Machine-learning estimates, not calculations

Crystal & Case & Theory & Binding energy for all-neutral constituents [eV] \\
\hline
monoclinic HfO2 & complex of a V_Hf vacancy and an extra, interstitial N atom & ML-HSE06 & 4.99 \\